Estimates, from a fitted model

# ML-estimated elastic stiffness c_12 [gigapascals]; ML-estimated thermal expansion coefficient [ppm/K]
Li2ZnPtF8, 38.4 22
SrTmFeH2O5, 77 11
Te1.7ZnS0.3, 25.8 16
Te2Zn, 34.2 16
cubic Er2Se2O7 [Fd-3m, no. 227], 50 13
Dy4Ge4BiPO18, 82 5.8
tetragonal PRh [P4/mmm, no. 123], 146 10
Al0.8Co5.92Fe0.4W0.88, 169 11
HfCu0.84Al1.16, 67 11
Rb24Si136, 51 9
N1.7P0.3O5, 9.5 27
Ti0.67Al0.33, 96 10
hexagonal Nb0.981B1.95Ge0.05 [P6/mmm, no. 191], 116 7.4
YbSm2Zn6AsP6, 43.8 11
Cr3C2F11, 17.0 18
NiGeRu, 169 11
Al0.16Ga0.64Co6.32W0.88, 170 11
Dy4Si4I2O19, 60 7.7
SmCoAl, 44.6 12
Nb0.8Mg0.2PbO3, 72 7.5
Fe0.4Co0.6, 148 9
rhombohedral Sb0.3Bi0.7I3 [R-3, no. 148], 7.3 28
CrNiMn [Fm-3m], 93 14
V2Se3, 35.3 13